Surrogate-model predictions

We ran estimated hybrid DFT (HSE06) on a Mg-for-Al substitution adjacent to a Sc-for-Al substitution in α-Al$_{2}$O$_{3}$ (remark: shallow levels aren't counted) and found that its (2+/+) defect level above the top of the valence band is 0.04 eV.
When a P-for-Hf substitution adjacent to the N interstitial in HfO$_{2}$ in Pca2$_{1}$ is calculated with ML-predicted hybrid DFT (HSE06) (remark: shallow levels aren't counted), the (2+/0) defect level above the top of the valence band is 2.43 eV.
When Ti on Si's site next to Ti on Si's site in 4H-SiC in P63mc is calculated with ML-predicted hybrid DFT (HSE06) (remark: shallow levels aren't counted), the (0/-) defect level above the top of the valence band is 2.85 eV.
We ran ML-predicted hybrid DFT (HSE06) on a substitutional As dopant adjacent to a substitutional O dopant in Si (remark: shallow levels aren't counted) and found that its (+/0) defect level above the top of the valence band is 0.71 eV.
When a F-for-O substitution adjacent to a Fe-for-Zr substitution in monoclinic ZrO$_{2}$ is calculated with ML-predicted hybrid DFT (HSE06) (remark: shallow levels aren't counted), the (+/0) defect level above the top of the valence band is 0.97 eV.
When a N-for-O substitution adjacent to a Nb-for-Si substitution in α-quartz SiO$_{2}$ is calculated with estimated hybrid DFT (HSE06) (remark: shallow levels aren't counted), the (2+/+) defect level above the top of the valence band is 0.05 eV.